Estimated by a model fitted to DFT

Within surrogate r²SCAN+rVV10, I4/mmm Pt2Si(100) on Fm-3m Co2FeAl(100) is found to have a work per unit area to separate the interface into two free surfaces of 3.62 J m-2.
tetragonal MnF₂(110) deposited on cubic SrCl₂(110) was studied in surrogate r²SCAN+rVV10, where its work per unit area to separate the interface into two free surfaces equals 0.58 J m-2.
Ni(001) on Si-ended RuSi(111) (caesium chloride structure) was studied in surrogate r²SCAN+rVV10 (remark: this method has passed no lab check, and failed one on pairs that react), where its reversible work per unit area to separate the interface into two free surfaces equals 4.21 J m-2.
Within surrogate r²SCAN+rVV10, Cmc21 Ag2GeS3(100) on Fddd RuGa2(111) is found to have a work per unit area to separate the interface into two free surfaces of 1.11 J m-2.
Within surrogate r²SCAN+rVV10, γ′-Cu₃Al(100) deposited on scheelite-type SrZnF₄(101) (remark: this method failed a lab check: work of separation) is found to have a work per unit area to separate the interface into two free surfaces of 1.31 J m-2.
Within surrogate r²SCAN+rVV10, P63/mmc Mg(10-11) on Fm-3m Ag(100) is found to have a work per unit area to separate the interface into two free surfaces of 1.99 J m-2.
Within surrogate r²SCAN+rVV10, orthorhombic CaAg(111) deposited on hexagonal Hf(101̄1) is found to have a work per unit area to separate the interface into two free surfaces of 2.24 J m-2.
trigonal BaMg₂P₂(101̄1) deposited on tetragonal Ba₂SnO₄(001) was studied in surrogate r²SCAN+rVV10, where its work per unit area to separate the interface into two free surfaces equals 1.06 J m-2.